Estimated by a model fitted to DFT

We ran ML-estimated r2SCAN+rVV10 on lanthanum monoselenide (100) with a BaAg2(112) overlayer and found that its ideal work of separation is 1 J/m^2. When CaGeN2(001) with a tungsten disulfide (0001) overlayer is calculated with ML-estimated r2SCAN+rVV10, the ideal work of separation is 0.47 J/m^2.